Output of a DFT surrogate (not simulated directly)

When monoclinic NiMnAl₂O₆ (space group P2₁/c) (at 300 kelvin) is calculated with ML-r2SCAN+U, the monoisotopic lattice thermal conductivity is 9.3 W/m·K.
We ran ML-r2SCAN+rVV10 on Cs4Cu2BiSb3 (space group Cmcm) (temperature: 300) and found that its isotope-pure κ_ph at T = 300 K, averaged over directions (BTE, r2SCAN) is 0.37 W/m·K.